# Values estimated by a neural network (not calculations)

With ML-HSE06+SOC, we obtain for MgS0.1875Se0.8125/Zn0.4375Cd0.5625Te on In0.25Ga0.75Sb(001) (remark: this method failed a lab check) a valence band offset (first layer relative to the second layer) of -1.60 eV.